Estimates, from a fitted model

As for F2 (#194), its ML-estimated Debye θ is 150 kelvin. In the case of Cu2ZrGe, the room-temperature ML-estimated Debye temperature is 316 K. The room-temperature ML-estimated Debye temperature θ_D of La3As1.89Sn5.95Ge1.05 comes to 190 K. Worth remembering: AgNi4Lu has an ML-estimated Debye temperature of 330 K.